Estimates from a network trained on simulations for known or invented materials.

SnGa4Tl2Sb2Se4 (space group C2/c, monoclinic), temperature: 300 by ML-DFT (r2SCAN) -> mean κ_lat at room temperature with no phonon–isotope scattering (r2SCAN phonon BTE) 0.81 W/mK
SnBe8S10 (space group P222_1, orthorhombic), temperature: 300 by ML-r2SCAN+rVV10 -> mean κ_lat at room temperature with no phonon–isotope scattering (r2SCAN phonon BTE) 15.9 W/mK
Mg3P2O8 (space group P2_1/c, monoclinic) by ML-DFT (r2SCAN) -> mean κ_lat at room temperature with no phonon–isotope scattering (r2SCAN phonon BTE) 8.1 W/mK
AuMgCs2As (space group P4/nmm, tetragonal) by ML-DFT (r2SCAN) -> mean κ_lat at room temperature with no phonon–isotope scattering (r2SCAN phonon BTE) 0.57 W/mK
SnMg4N4 (space group P-1, triclinic), T = 300 K by ML-DFT (r2SCAN) -> monoisotopic lattice thermal conductivity 8.4 W/mK
Cu2Ca3Sr2S2O4 (space group C2, monoclinic), T = 300 K by ML-DFT (r2SCAN) -> monoisotopic lattice thermal conductivity 2.25 W/mK
Cr4BaS7 (space group P2_1/c, monoclinic), T = 300 K by ML-DFT (r2SCAN) -> monoisotopic lattice thermal conductivity 1.55 W/mK
InYSr2S5 (space group Cmc2_1, orthorhombic), T = 300 K by ML-DFT (r2SCAN) -> monoisotopic lattice thermal conductivity 1.76 W/mK
KAg3Te4Ge3Si3As12 (space group P1) by ML-r2SCAN+rVV10 -> mean κ_lat at room temperature with no phonon–isotope scattering (r2SCAN phonon BTE) 0.67 W/mK
Al2SiGe3As6 (space group Pna2_1, orthorhombic), temperature: 300 by ML-DFT (r2SCAN) -> mean κ_lat at room temperature with no phonon–isotope scattering (r2SCAN phonon BTE) 26.0 W/mK
RuTi3ZrSr2O13 (space group P2_1, monoclinic), temperature: 300 by ML-DFT (r2SCAN) -> mean κ_lat at room temperature with no phonon–isotope scattering (r2SCAN phonon BTE) 2.02 W/mK
CaBa3P8O24 (space group P4/mbm, tetragonal) by ML-DFT (r2SCAN) -> mean κ_lat at room temperature with no phonon–isotope scattering (r2SCAN phonon BTE) 1.55 W/mK
Zn2Ge2As3P (space group C2, monoclinic), T = 300 K by ML-r2SCAN+rVV10 -> monoisotopic lattice thermal conductivity 21.3 W/mK
Be2OS (space group I-42d), at 300 K by ML-DFT (r2SCAN) -> monoisotopic lattice thermal conductivity 78 W/mK
KEuI3 (space group Cmcm), at 300 K by ML-r2SCAN+rVV10 -> monoisotopic lattice thermal conductivity 0.54 W/mK
K2Li12Te7 (space group P-3) by ML-r2SCAN+rVV10 -> mean κ_lat at room temperature with no phonon–isotope scattering (r2SCAN phonon BTE) 1.53 W/mK